Machine-learning estimates, not calculations

ML-r2SCAN+rVV10 run on Nb3Au(110) on Nb2B3(010) finished: work per unit area to separate the interface into two free surfaces = 4.7 J m-2
ML-r2SCAN+rVV10 run on ZrMo2(111) on Nb2Se(100) finished: work per unit area to separate the interface into two free surfaces = 3.1 J m-2
ML-r2SCAN+rVV10 run on NiSb(0001) on hexagonal BN(0001) (remark: this method failed a lab check: work of separation) finished: work per unit area to separate the interface into two free surfaces = 0.7 J m-2
ML-r2SCAN+rVV10 run on CrSBr(001) on Ba4Ta2O9(10-10) finished: work per unit area to separate the interface into two free surfaces = 0.2 J m-2